Machine-learning estimates, not calculations

Formula & Theory & Separation work [J m⁻²] \\
\hline
P6422 TaSi2(10-10) on Fm-3m Ag(100) & surrogate r²SCAN+rVV10 & 2.2 \\
cubic InTe(100) on top of orthorhombic YGe(001) & surrogate r²SCAN+rVV10 & 1.05 \\